Machine-learning estimates, not calculations

| Crystal | Functional | Remark | Result |
|---|---|---|---|
| BaAg₂(011) covered by Nb₂GaC(10-10) | surrogate r²SCAN+rVV10 | - | work per unit area to separate the interface into two free surfaces 1.23 J/m^2 |
| CaF₂(111) covered by TlI(010) | surrogate r²SCAN+rVV10 | - | work per unit area to separate the interface into two free surfaces 0.26 J/m^2 |
| Fm-3m PtIn2(111) on Fm-3m LaH2(110) | surrogate r²SCAN+rVV10 | - | work per unit area to separate the interface into two free surfaces 1.53 J/m^2 |
| Pnma Cr3C2(100) on C2/m Al2O3(100) | surrogate r²SCAN+rVV10 | this method failed a lab check: work of separation | work per unit area to separate the interface into two free surfaces 1.75 J/m^2 |
| Cmmm CdUO4(010) on I41/a ZrGeO4(001) | surrogate r²SCAN+rVV10 | - | work per unit area to separate the interface into two free surfaces 0.85 J/m^2 |
| RbHoSe₂(10-14) covered by TaB₂(10-12) | surrogate r²SCAN+rVV10 | this method failed a lab check: work of separation | work per unit area to separate the interface into two free surfaces 1.27 J/m^2 |
| KI(100) covered by ThNi₂(0001) | surrogate r²SCAN+rVV10 | this method failed a lab check: work of separation | work per unit area to separate the interface into two free surfaces 0.51 J/m^2 |
| Sb₂TeSe₂(0001) covered by WSe₂(0001) | surrogate r²SCAN+rVV10 | - | work per unit area to separate the interface into two free surfaces 0.28 J/m^2 |
| NaScO₂(10-14) covered by WN(0001) | surrogate r²SCAN+rVV10 | this method failed a lab check: work of separation | work per unit area to separate the interface into two free surfaces 1.61 J/m^2 |
| Fm-3m SrO(100) on P21/c LaTaO4(001) | surrogate r²SCAN+rVV10 | - | work per unit area to separate the interface into two free surfaces 1.24 J/m^2 |
| Fm-3m La(110) on P63/mmc PtSn(10-11) | surrogate r²SCAN+rVV10 | - | work per unit area to separate the interface into two free surfaces 3.39 J/m^2 |
| In₂O₃(110) covered by CoSi₂(110) | surrogate r²SCAN+rVV10 | this method failed a lab check: work of separation | work per unit area to separate the interface into two free surfaces 2.36 J/m^2 |
| ZrIr₃(100) covered by Hf(10-11) | surrogate r²SCAN+rVV10 | - | work per unit area to separate the interface into two free surfaces 6.62 J/m^2 |
| P63/mmc Tm(0001) on Im-3m Nb(110) | surrogate r²SCAN+rVV10 | - | work per unit area to separate the interface into two free surfaces 3.25 J/m^2 |
| KPrS₂(0001) covered by Y₆WO₁₂(10-11) | surrogate r²SCAN+rVV10 | - | work per unit area to separate the interface into two free surfaces 0.67 J/m^2 |
| P42/mbc PdSe(100) on Fm-3m Rb2PtCl6(111) | surrogate r²SCAN+rVV10 | - | work per unit area to separate the interface into two free surfaces 0.37 J/m^2 |
| BiCuS₂(001) covered by Mo₂N(001) | surrogate r²SCAN+rVV10 | this method failed a lab check: work of separation | work per unit area to separate the interface into two free surfaces 1.67 J/m^2 |
| Sr₃SnO(100) covered by CoPt(100) | surrogate r²SCAN+rVV10 | - | work per unit area to separate the interface into two free surfaces 2.71 J/m^2 |
| CaMg₂N₂(10-11) covered by Au(110) | surrogate r²SCAN+rVV10 | this method failed a lab check: work of separation | work per unit area to separate the interface into two free surfaces 1.47 J/m^2 |
| In₂O₃(110) covered by Ti₅Si₃(10-10) | surrogate r²SCAN+rVV10 | this method failed a lab check: work of separation | work per unit area to separate the interface into two free surfaces 4.19 J/m^2 |
| SiC₂N₄(110) covered by SrHg(110) | surrogate r²SCAN+rVV10 | this method failed a lab check: work of separation | work per unit area to separate the interface into two free surfaces 1.18 J/m^2 |
| SrMg₂Bi₂(0001) covered by Ni₃P(110) | surrogate r²SCAN+rVV10 | this method failed a lab check: work of separation | work per unit area to separate the interface into two free surfaces 1.49 J/m^2 |
| Pnma ZrPtGe(001) on P42/mnm TaO2(100) | surrogate r²SCAN+rVV10 | - | work per unit area to separate the interface into two free surfaces 1.51 J/m^2 |
| BaNbO₃(100) covered by FeNi₃(110) | surrogate r²SCAN+rVV10 | - | work per unit area to separate the interface into two free surfaces 2.74 J/m^2 |
| P63/mmc Tm(10-10) on Fm-3m Al(111) | surrogate r²SCAN+rVV10 | - | work per unit area to separate the interface into two free surfaces 2.5 J/m^2 |
| Fm-3m Pt(100) on P-3m1 ZrTe2(0001) | surrogate r²SCAN+rVV10 | - | work per unit area to separate the interface into two free surfaces 1.58 J/m^2 |
| Ce(001) on a HfGeO₄(112) substrate | surrogate r²SCAN+rVV10 | this method failed a lab check: a work of adhesion's change between two substrates | reversible work per unit area to separate the interface into two free surfaces 3.07 J/m^2 |
| RbLuS₂(0001) covered by NbAs₂(20-1) | surrogate r²SCAN+rVV10 | this method failed a lab check: work of separation | work per unit area to separate the interface into two free surfaces 0.4 J/m^2 |
| hexagonal MoS₂(0001) covered by LaPt₂(110) | surrogate r²SCAN+rVV10 | this method failed a lab check: work of separation | work per unit area to separate the interface into two free surfaces 1.11 J/m^2 |
| Pm-3m HoTl(100) on C2/m CuAl(001) | surrogate r²SCAN+rVV10 | - | work per unit area to separate the interface into two free surfaces 3.18 J/m^2 |
| Li₂S(110) covered by Pt₅Se₄(001) | surrogate r²SCAN+rVV10 | this method failed a lab check: work of separation | work per unit area to separate the interface into two free surfaces 0.65 J/m^2 |
| CrB(021) covered by NbGa₃(101) | surrogate r²SCAN+rVV10 | - | work per unit area to separate the interface into two free surfaces 4.5 J/m^2 |